A machine-learned model estimated all of the following values to approximate the stated functional; they are not calculations or measurements. Some random noise has been added.

For the Sn(100)/Mo5Si3(101) stack with 2.9e14 atoms/cm² of H between the layers (remark: this method has passed no lab check, and failed one on pairs that react), estimated r²SCAN+rVV10 gives the separation energy per unit area (after relaxation, impurity kept on the side that minimizes the energy) as 1.7 J/m^2.
Result for a monovacancy with one Zn and three Be substituted in its first shell in germanium, estimated HSE level, total binding energy (fully separated minus clustered, neutral charge states throughout): 2.53 eV.
Question: For the Al interstitial trapped by the dopant-decorated vacancy GaV in diamond-cubic Ge, what is the interstitial detachment energy (cost of moving the added interstitial far from the cluster, all species neutral) in estimated HSE? Answer: 5.3 eV.
For substitutional Te on the Si site sitting between the PdGa film and the Si(110) surface (remark: an idealized interface), the best-site segregation energy (interface minus semiconductor interior) expected from estimated r²SCAN is -2.4 eV.
The binding energy (positive if they attract) (between neutral defects) obtained with estimated HSE for Hf on Al's site next to Ta on Al's site in α-Al2O3 (R-3c) is 0.3 eV.
